# Approximate values from a learned model for known or invented materials (not calculations)

crystal & space group & case & functional & work function φ [eV] \\
\hline
Ru-Pt-Be compound RuPtBe2 & Fm-3m & (210) facet & ML-r2SCAN & 4.66 \\
NbW2O8 & P21/m & (100) surface & ML-r2SCAN & 5.57 \\
Zn-Ni compound Zn4Ni5 & I4/mmm & (001) facet & ML-r2SCAN & 4.18 \\
TlAg4Te3 (thallium silver telluride) & P4/mmm & (001) facet & ML-r2SCAN & 4.15 \\